Estimates for ideal, clean interfaces

Formula  Theory  Remark  W_sep [J/m²]
V₃Sn(100)/ScB₂(11-20)  ML-r2SCAN+rVV10  -  4.09
Pt₃Si(11-1)/Y₂C(0001)  ML-r2SCAN+rVV10  -  3.84
TaNi₂(001)/Yb(111)  ML-r2SCAN+rVV10  -  3.26
Im-3m Li(110) on P63/mmc MgMoN2(10-12)  ML-r2SCAN+rVV10  this method failed a lab check: work of separation  2.24
Pnma Ni3B(001) on P63/mmc Hf2S(10-12)  ML-r2SCAN+rVV10  -  4.14
CuSe₂(010)/Ir₂Si(100)  ML-r2SCAN+rVV10  -  2.28
Sb₂Te₃(0001)/Li₂O(111)  ML-r2SCAN+rVV10  -  0.28
tetragonal BaTiO₃(100)/BaZrO₃(110)  ML-r2SCAN+rVV10  -  1.98